Learned estimates of DFT results for known or invented materials:

ML-HSE06 on a learned potential's paths run on AgCd2GaSe4 (Pmn21), silver hopping between interstitial positions, ion charge: 1, path: the easiest finished: Em = 0.22 eV
ML-r2SCAN with hybrid band edges run on amorphous Zr0.6Si0.4O2 on Si (remark: a learned potential made the glass; this method failed a lab check) finished: conduction band offset (insulator relative to the semiconductor) = 1.57 eV
ML-r2SCAN+rVV10 run on NaCa2YSe2S2 (P3m1) finished: modulus of rigidity (G) = 33.9 GPa
ML-r2SCAN+rVV10 run on amorphous Si60Zr40 oxide (remark: a learned potential made the glass) finished: per-atom formation energy = -3.20 eV/atom
ML-r2SCAN with HSE06 band edges run on TiCu on AlGaN2(0001) (remark: this method failed a lab check) finished: φBn = 1.20 eV
ML-r2SCAN meta-GGA run on NaLuP2S6 (P-1), neutral sulfur vacancy, S-rich conditions finished: E_f = 1.25 eV
ML-r2SCAN meta-GGA run on crystalline OsTl/amorphous ZrO2 (remark: a learned potential made the glass) finished: unrelaxed interfacial separation energy per unit area = 0.69 J m-2
ML-r2SCAN+rVV10 run on BaLaBS4 (P21/m) finished: hole mass = 0.83 m_e